Surrogate-model predictions

1. ZB InP, single Te atom replacing P with an extra H atom between lattice sites as its nearest neighbour: estimated HSE06 binding energy of the complex formed via Te_P(+1) + H_i(-1) → Te_P–H_i(0) 0.65 eV
2. germanium, complex of S substituting for Ge and Mn substituting for Ge at nearest-neighbour separation: estimated HSE06 binding energy with the Fermi level at mid-gap 1.28 eV
3. wurtzite AlN, one P atom in place of a host N atom as a nearest neighbour of Mg substituting for Al: surrogate HSE06 equilibrium binding energy at mid-gap -0.16 eV
4. h-BN in P63/mmc, Si on the B sublattice and Ta occupying one B site on neighbouring sites: surrogate HSE06 complex binding energy with E_F at the valence band's top -1.45 eV
5. quartz-type GeO2, substitutional aluminum on the germanium sublattice next to zirconium replacing a germanium atom: ML-predicted HSE06 binding energy for E_F pinned at mid-gap -0.04 eV
6. m-HfO2, single P atom replacing Hf in the first coordination shell of the Ba-on-Hf substitution: ML-predicted HSE06 defect-pair binding energy for Ba_Hf(-2) + P_Hf(+1) → Ba_Hf–P_Hf(-1) 1.6 eV
7. α-quartz SiO2, extra, interstitial Li atom beside As on the O site: surrogate HSE06 binding energy of the -2 complex 0.54 eV
8. HfZrO4 in Pc, nearest-neighbor pair of a Zr atom occupying a Hf site and Mg in place of one Hf atom, an ordered alloy: surrogate HSE06 binding energy (attraction positive) for Mg_Hf(-2) + Zr_Hf(0) → Mg_Hf–Zr_Hf(-2) 0.08 eV
9. crystalline InGaZnO4, with Ga and Zn ordered in rows, Al on In's site next to B on In's site: ML-predicted HSE06 binding energy (Fermi level at the conduction band's bottom) 0.08 eV
10. zinc-blende GaP, nearest-neighbour pair of a single Sc atom replacing Ga and the Zn-on-Ga substitution: estimated HSE06 binding energy for E_F pinned at the valence band's top 0.02 eV
11. c-Si, C_i-Mn_i complex: surrogate HSE06 charge-neutral pair binding energy 2.25 eV
12. wurtzite GaN, complex of substitutional Zn on the Ga sublattice and an extra, interstitial Cu atom: ML-predicted HSE06 neutral complex dissociation energy 3.79 eV
13. 4H-SiC, one F atom in place of a host C atom as a nearest neighbour of O at a site normally held by C: ML-predicted HSE06 neutral binding energy 1.57 eV
14. zinc-blende SiGe in F-43m, 1NN complex of the Sc_Si substitutional defect with the Sn_Ge substitutional defect, an ordered alloy: estimated HSE06 binding energy (attraction positive) for Sc_Si(-1) + Sn_Ge(0) → Sc_Si–Sn_Ge(-1) 0.02 eV
15. rutile SnO2, Be_Sn substitution next to N at an O site: ML-HSE06 binding energy, neutral complex from neutral partners 1.75 eV
16. θ-Al2O3, C-on-O substitution adjacent to the Na_i defect: ML-HSE06 binding energy (positive if they attract) (C_O(-2) + Na_i(+1) → C_O–Na_i(-1)) 1.83 eV
17. monoclinic ZrO2, nearest-neighbor pair of Sc on the Zr site and In replacing a Zr atom: surrogate HSE06 binding energy (positive if they attract) (Fermi level at the host's own trapped hole's level) 0.61 eV
18. tetragonal SrTiO3 in I4/mcm, 1NN complex of the Be interstitial with P occupying one Ti site: ML-predicted HSE06 binding energy of the complex formed via P_Ti(-1) + Be_i(+2) → P_Ti–Be_i(+1) 0.54 eV
19. bixbyite In2O3, N_O substitutional defect with one Be atom in place of a host In atom as its nearest neighbour: ML-predicted HSE06 energy gain upon Be_In(0) + N_O(+4) → Be_In–N_O(+4) 2.97 eV
20. wurtzite ZnO, S on O's site next to Si on O's site: ML-predicted HSE06 binding energy (positive if they attract) (between neutral defects) 0.32 eV
21. β-Ga2O3, C_Ga-S_O complex: ML-estimated HSE06 energy gain upon C_Ga(+1) + S_O(+4) → C_Ga–S_O(+5) 0.86 eV
22. zinc-blende CdTe, Sb_Cd-Zr_Cd complex: surrogate HSE06 complex binding energy with E_F at the conduction band's bottom 0.17 eV
23. ZrSiO4 in I41/amd, one Hf atom in place of a host Zr atom and Li on the Zr sublattice side by side: ML-estimated HSE06 fixed-charge binding energy for Hf_Zr(0) + Li_Zr(-3) → Hf_Zr–Li_Zr(-3) 0.09 eV
24. litharge-type SnO, P on O's site next to W on Sn's site: ML-predicted HSE06 binding energy associated with P_O(-1) + W_Sn(+2) → P_O–W_Sn(+1) 0.9 eV